W₆Ni₇ (R3̄m, No. 166) was studied in ML-DFT (r2SCAN), where its reflectance (λ = 450 nm) equals 57.4 %.
Within ML-r2SCAN+rVV10 shifted to the HSE06 gap, PtGeF₆ (C2/m, No. 12) is found to have a direct optical absorption onset E_onset at 1 μm⁻¹ of 4.06 eV.